Estimated by a model fitted to DFT

Within surrogate r2SCAN, interstitial palladium diffusion in InGaAs2 (P-4m2) (ordered zinc-blende, charge +1) is found to have a kinetic barrier to long-range diffusion of 0.33 eV.
Within surrogate r2SCAN, O_int in the +2 charge state in Si3N4 (P63/m) (β-phase) is found to have a long-range migration barrier of 1.23 eV.
N on interstitial sites carrying total charge +3 in BeO (P63mc) (wurtzite) was studied in ML-predicted r2SCAN, where its kinetic barrier to long-range diffusion equals 2.36 eV.
Co migration by the interstitial mechanism in SiGe (F-43m) (ordered zinc-blende, charge +1) was studied in ML-r2SCAN, where its migration barrier equals 0.65 eV.
Bi hopping via vacancies in SiC (P63mc) (4H, on C's site, paired with a vacancy of C, charge +1) was studied in surrogate r2SCAN, where its rate-limiting migration barrier equals 6.15 eV.
Within ML-r2SCAN, Mo on interstitial sites, q = +3 in BAs (F-43m) (zinc-blende) is found to have an activation energy for migration of 2.79 eV.
Interstitial P atoms with charge +3 in HfO2 (polar orthorhombic) was studied in surrogate r2SCAN, where its energy barrier for diffusion (excluding formation) equals 1.41 eV.
Within surrogate HSE06, F(i) [+1] in germanium is found to have an activation energy for migration of 1.52 eV.